Properties predicted by machine learning (not first-principles results).

| Compound | Symmetry | Functional | ε_2 at 3 eV excluding the intraband (Drude) term |
|---|---|---|---|
| YLaMgAl | F-43m | ML-r²SCAN | 13.0 |